Properties predicted by machine learning for possibly hypothetical materials (not calculations):

Within ML-r²SCAN, Ti3AlC2 on an α-Ga2O3 (0001) substrate is found to have an interfacial energy of -4.4 J/m².